These calculated values have been blurred a little, so none is exact.

The approximate hybrid DFT (HSE06) value of the dopant energy difference (Si0.5Ge0.5 interior minus Si interior) for Na (interstitial) at the boundary between the Si0.5Ge0.5 layer and the underlying Si(001) (1.69×10¹⁴ per cm²) (remark: the alloy is an ordered stand-in) is about -0.3 eV.
For F on O's site next to W on In's site in InGaZnO4 (P2/m, an ordered alloy) (remark: F_O–W_In(+4) may not be converged), the approximate hybrid DFT (HSE06) trap depth Ec − Et (+4/+3) is about 1.2 eV.
System: the AlN/GaN(0001) interface; functional: approximate hybrid DFT (HSE06); VBM of AlN relative to GaN: -0.6 eV.
For a defect pair of a substitutional Al impurity and a substitutional N impurity in diamond (C), the approximate hybrid DFT (HSE06) binding energy of the complex (neutral defects, isolated defects minus complex) is 6.1 eV.
[approximate HSE06 with spin–orbit coupling] The VBM of the first layer relative to the second layer for the interface of CdSe with CdS, strained to InP (001) is about 0.93 eV.
For reference, the approximate hybrid DFT (HSE06) binding energy of the complex (neutral defects, isolated defects minus complex) for F on O's site next to interstitial O in alpha-Al2O3 (R-3c) (remark: F_O–O_i(0) has rearranged away from the named sites) is about 5.23 eV.
For the impurity energy at the interface relative to the Ge interior for H as an interstitial at the interface of GaAs on Ge(001) (1.55×10¹⁴ per cm²) (remark: another sort of site lies lower), the approximate DFT (r2SCAN) value is -0.2 eV.
Checked the approximate HSE06 with spin–orbit coupling VBM of the first layer relative to the second layer for the interface of SiGe (Ge fraction 0.40625) with SiGe (Ge fraction 0.0625), strained to Si (110) and got about 0.4 eV.
In approximate hybrid DFT (HSE06), the binding energy of the complex (C_O[+2] + Ti_Hf[0] → (C_O-Ti_Hf)[+2], isolated defects minus complex) associated with a defect pair of C substituting for O and Ti substituting for Hf in monoclinic ordered Hf0.5Zr0.5O2 (No. 7, an ordered alloy) is 1.60 eV.
Next is H migration by the interstitial mechanism in La2O3 (P-3m1, hexagonal, charge +1), where approximate hybrid DFT (HSE06) puts the migration barrier in the (0 0 1) plane at 1.17 eV.
For the VBM of the first layer relative to the second layer of In0.8125Ga0.1875P/Al0.4375Ga0.5625As0.4375P0.5625 on GaAs(001), approximate HSE06 with spin–orbit coupling yields 0.34 eV.
For diffusion of interstitial Mg in anatase TiO2 (2+ charge state), we find the approximate DFT (r2SCAN) 3D migration barrier to be about 0.71 eV.
For reference, the approximate DFT (r2SCAN) trap level Et − Ev (+2/+1) for a defect pair of S substituting for C and a C self-interstitial in 4H-SiC (remark: S_C–C_i(+2) is lower with its parts further apart) is about 0.2 eV.
System: silicon contacted by amorphous Ti0.50Si0.50 (sample 5) with B in place of Si at site 1 of plane 3 (4 neighboring Si atoms); functional: approximate HSE06 (Ansatz, unrelaxed); electron injection barrier shift: about 0.52 eV.
Approximate hybrid DFT (HSE06) highest transition-state energy among solute hops for Se migration by the vacancy mechanism in ZnTe (F-43m, zinc-blende, on Te's site, paired with a vacancy of Te, charge +2): about 1.7 eV.
Applied to a defect pair of a vacancy on the Sr sublattice and the H interstitial in tetragonal TiSrO3 (No. 140) (remark: sensitive to the host's soft mode; the perfect host can distort, which the reference lacks), approximate hybrid DFT (HSE06) gives the metastable trap level Et − Ev (0/-1) as about 0.36 eV.
For the trap level Et − Ev (+2/+1) for a defect pair of Y substituting for Al and Y substituting for Al in α-Al2O3 (No. 167), the approximate hybrid DFT (HSE06) value is about 0.8 eV.
